Crystal  Symmetry  Method  Mean interband ε2 from 800 to 2500 nm
Sr2Pt3  Cmce  ML-DFT-r2SCAN  23
ScNb3Ru4  Pmmm  ML-DFT-r2SCAN  36